Surrogate-model predictions for known or invented materials

ML-r2SCAN gives Bi2Pd5In in I4/mmm, tetragonal an electronic density of states at the Fermi level N(E_F) of 0.37 per eV per atom.